Estimated by a model fitted to DFT

Q: What does surrogate r2SCAN+rVV10 give for Ga(001) grown on Sr<sub>3</sub>GaN<sub>3</sub>(0001) (remark: this method failed a lab check: work of separation)?
A: The work of separation is 1.74 J/m².

Task: estimate the surrogate r2SCAN+rVV10 result for Pm(0001) grown on CrI<sub>3</sub>(0001) (remark: this method failed a lab check: work of separation).
Answer: work of separation 1.46 J/m²

Q: What does surrogate r2SCAN+rVV10 give for Pm-3m TiRu(100) on I-42d CdSnAs2(100) (remark: this method failed a lab check: work of separation)?
A: The work of separation is 2.79 J/m².

Task: estimate the surrogate r2SCAN+rVV10 result for Mg<sub>2</sub>PN<sub>3</sub>(100) grown on AlAs(100).
Answer: work of separation 1.32 J/m²

Task: estimate the surrogate r2SCAN+rVV10 result for BaO<sub>2</sub>(001) grown on SrBi<sub>2</sub>Ta<sub>2</sub>O<sub>9</sub>(100).
Answer: work of separation 1.04 J/m²

Task: estimate the surrogate r2SCAN+rVV10 result for PrN(100) grown on VS<sub>4</sub>(010).
Answer: work of separation 0.63 J/m²

Q: What does surrogate r2SCAN+rVV10 give for tetragonal GeO<sub>2</sub>(100) grown on MgGeAs<sub>2</sub>(110)?
A: The work of separation is 0.68 J/m².

Q: What does surrogate r2SCAN+rVV10 give for Ta<sub>2</sub>C(0001) grown on cubic GeTe(111) (remark: this method failed a lab check: work of separation)?
A: The work of separation is 2.88 J/m².

Q: What does surrogate r2SCAN+rVV10 give for Hf<sub>5</sub>Si<sub>3</sub>(10-10) grown on ThNi<sub>2</sub>(10-11)?
A: The work of separation is 3.55 J/m².

Task: estimate the surrogate r2SCAN+rVV10 result for YPt<sub>2</sub>(100) grown on cubic PbTiO<sub>3</sub>(100) (remark: this method failed a lab check: work of separation).
Answer: work of separation 3.02 J/m²

Task: estimate the surrogate r2SCAN+rVV10 result for Pd<sub>20</sub>Te<sub>7</sub>(11-20) grown on AgI(110) (remark: this method failed a lab check: work of separation).
Answer: work of separation 0.82 J/m²

Task: estimate the surrogate r2SCAN+rVV10 result for a BaSnF₆(112̄0) [R3̄]/Na₂HgO₂(001) [I4/mmm] junction.
Answer: work of separation 0.38 J/m²

Task: estimate the surrogate r2SCAN+rVV10 result for Pm-3m LaCd(110) on Fm-3m LiBr(100) (remark: this method failed a lab check: work of separation).
Answer: work of separation 0.53 J/m²

Q: What does surrogate r2SCAN+rVV10 give for P-3m1 ZrTe2(0001) on Pnma IrSi(011)?
A: The work of separation is 0.68 J/m².

Task: estimate the surrogate r2SCAN+rVV10 result for Pm-3m NdZn(100) on P6/mmm YGa2(0001).
Answer: work of separation 2.42 J/m²

Task: estimate the surrogate r2SCAN+rVV10 result for PtS<sub>2</sub>(0001) grown on SiC(111)A (F-43m).
Answer: work of separation 1.65 J/m²

Task: estimate the surrogate r2SCAN+rVV10 result for Fm-3m Cu(111) on Pnnm CuSe2(010).
Answer: work of separation 1.5 J/m²

Q: What does surrogate r2SCAN+rVV10 give for ScGe<sub>2</sub>(010) grown on Ta<sub>4</sub>AlC<sub>3</sub>(0001)?
A: The work of separation is 4.41 J/m².

Task: estimate the surrogate r2SCAN+rVV10 result for Rh(100) grown on Ir(111).
Answer: work of separation 5.25 J/m²

Q: What does surrogate r2SCAN+rVV10 give for Fe<sub>3</sub>C(110) grown on NdHg(111)?
A: The work of separation is 2.75 J/m².

Task: estimate the surrogate r2SCAN+rVV10 result for Ta(110) grown on Be(10-10).
Answer: work of separation 4.84 J/m²

Task: estimate the surrogate r2SCAN+rVV10 result for VNi<sub>3</sub>(001) grown on Ag<sub>3</sub>Sn(001).
Answer: work of separation 2.97 J/m²

Task: estimate the surrogate r2SCAN+rVV10 result for Nb<sub>3</sub>Sn(100) grown on CeO<sub>2</sub>(110) (remark: this method failed a lab check: work of separation).
Answer: work of separation 2.16 J/m²

Task: estimate the surrogate r2SCAN+rVV10 result for Pmc21 AlGaN2(100) [wurtzite (11-20)] on R-3c Cr2O3(01-12).
Answer: work of separation 3.73 J/m²

Q: What does surrogate r2SCAN+rVV10 give for MgPdF<sub>6</sub>(01-12) grown on TeO<sub>2</sub>(100)?
A: The work of separation is 0.36 J/m².

Task: estimate the surrogate r2SCAN+rVV10 result for Mg(0001) in contact with LiGaO<sub>2</sub>(100) (β-NaFeO2 type) (remark: this method failed a lab check: a work of adhesion's change between two substrates).
Answer: work of separation 1.59 J/m²

Q: What does surrogate r2SCAN+rVV10 give for TbTe(100) grown on In<sub>4</sub>Te<sub>3</sub>(010) (remark: this method failed a lab check: work of separation)?
A: The work of separation is 0.48 J/m².

Q: What does surrogate r2SCAN+rVV10 give for TiSi<sub>2</sub>(010) (Fddd) grown on ThOSe(001) (remark: this method failed a lab check: work of separation)?
A: The work of separation is 0.97 J/m².

Q: What does surrogate r2SCAN+rVV10 give for YbPd(111) grown on Hf<sub>5</sub>Al<sub>3</sub>N(0001)?
A: The work of separation is 3.88 J/m².

Task: estimate the surrogate r2SCAN+rVV10 result for Pm-3m PaIr3(110) on I-42d AgInS2(110) (remark: this method failed a lab check: work of separation).
Answer: work of separation 2.53 J/m²

Task: estimate the surrogate r2SCAN+rVV10 result for Hf<sub>3</sub>Al<sub>3</sub>C<sub>5</sub>(0001) grown on FePt(101).
Answer: work of separation 3.49 J/m²

Task: estimate the surrogate r2SCAN+rVV10 result for LaCuO<sub>3</sub>(10-14) grown on BP(110) (remark: this method failed a lab check: work of separation).
Answer: work of separation 3.02 J/m²